Output of a DFT surrogate

CaIn3Sn16Te11 (space group Pmn21, No. 31)
functional: ML-r2SCAN
estimated E_gap: 0.00 eV

Ba8Nb15SbO48 (space group Cm, No. 8)
functional: ML-r2SCAN
estimated E_gap: 2.71 eV